Machine-learning estimates for materials that may not exist (not first-principles results).

Within ML-r²SCAN, Lu₅Fe₂Sb (#140) is found to have a G of 29.7 GPa.
Within ML-r²SCAN, a ScGa₂ contact to InP (110) is found to have a specific interfacial energy of 0.26 J/m2.
Within ML-r2SCAN, quasi-harmonic to first order, Gd7HfO4N4 (P4/mmm) is found to have a r²SCAN orientation-averaged coefficient of linear thermal expansion at 300 K of 8.2 ×10⁻⁶ K⁻¹.
Within ML-r2SCAN+rVV10, RbCa₆SnSb₃P₂ (#8) is found to have a predicted bandgap energy of 0.79 eV.
Within ML-r2SCAN with HSE06 band edges, a N(Ge) center in Ge (#194) (remark: further charges may be stable) is found to have a (+1/0) charge transition level above the VBM of 0.12 eV.
Ba₅La₃Au₅Se₆S₁₅ (#63) was studied in ML-r2SCAN+rVV10, where its compression modulus equals 49.4 GPa.
Pt (111)/Li-terminated LiAlO₂ (101) (γ-LiAlO2 type) was studied in ML-r2SCAN+rVV10 with HSE06 band edges, where its φ_Bn equals 3.63 eV.
TiMoCr₄ (100) (#216) was studied in ML-r²SCAN, where its work function φ equals 4.08 eV.